| Formula | Space group | System | Method | Remark | Result |
|---|---|---|---|---|---|
| CsTbCdS3 | Cmcm | - | ML-r²SCAN+rVV10 shifted to the HSE06 gap | - | direct-transition absorption onset at α = 10 × 10⁴ cm⁻¹ 4.20 eV |
| Na₂CuHgF₆ | P2₁/c | temp. 300 K | ML-r²SCAN+U | - | lattice thermal diffusivity α_L 0.47 mm²/s |
| Ge₄₇Sb₂₄Se₂₉ glass | - | - | ML-r²SCAN+rVV10 | a learned potential made the glass | mean coordination number 3.2 |
| Zr₄GaO₂Bi | P6̄m2 | - | ML-r2SCAN | - | interband ε_2 averaged over 800–2500 nm 33.7 |
| Be₅MgO₆ | C2/m | - | ML-r²SCANh, of the electrons alone, at long wavelengths | - | index of refraction (n) 1.71 |
| orthorhombic SrZrO₃(001) grown on cubic GaP(111)B, lattice match 2 | - | - | ML-r²SCAN+rVV10 with HSE06 band edges | - | barrier height for electrons going from GaP to SrZrO₃ 0.40 eV |
| ordered Ga₀.₈₇₅Al₀.₁₂₅As | F4̄3m | point defect Sn_As | ML-r²SCAN with HSE06 band edges | further charges may be stable | (-/0) thermodynamic transition level below the conduction band edge 1.22 eV |
| Ta₉NbGe₂Te₄Se | P4mm | - | ML-r²SCAN+rVV10 | - | ε″ (interband, 3 eV) 12.6 |
| CsAcO₂ | P6₃/mmc | - | ML-r2SCAN | - | r2SCAN band gap without spin-orbit coupling 3.01 eV |
| ordered Hf₁.₅Ti₀.₅Rh | P4mm | - | ML-r2SCAN | - | Young's modulus 177 GPa |
| Sr₄Ni₄PtAu | P2₁/m | - | ML-r2SCAN | - | ε″ (interband, 1 eV) 24.6 |
| Fm-3m ThO2(111) on I-4 Ni3P(110) | - | - | ML-r²SCAN+rVV10 | - | shortest interatomic distance across the interface 1.87 Å |
| Zr₂AsBi | P6₃/mmc | - | ML-r2SCAN | - | reflectance (λ = 633 nm) 46.6 % |
| BaNi₅N₃ | Cmcm | - | ML-r2SCAN | - | bare Drude plasma energy 1.99 eV |
| BaGa4O7 | C2/c | - | ML-r2SCAN | - | r2SCAN band gap without spin-orbit coupling 3.18 eV |
| SrMg2InSb | I4mm | - | ML-r2SCAN | - | density of states at the Fermi energy including spin-orbit interaction 0.347 per eV per atom |